O and Te on each other's sites in Ge2TeSeO2 (space group P-1) (charge: 0) was studied in ML-r²SCAN+rVV10, where its energy to exchange two nearby atoms equals 1.3 eV.
Within ML-r2SCAN, the Ir–Sr antisite pair in IrSrS₃ (space group Pnma) (charge: 0) is found to have an energy to exchange two nearby atoms of 3.4 eV.
Within ML-r2SCAN, the V–Zr antisite pair in VZrGe (space group I4/mmm) (charge: 0) is found to have an energy to exchange two nearby atoms of 2.0 eV.
The Y–Au antisite pair in Sc₇Au₈YS₁₆ (space group R3̄m) (charge: 0) was studied in ML-r²SCAN+rVV10, where its energy to exchange two nearby atoms equals 2.5 eV.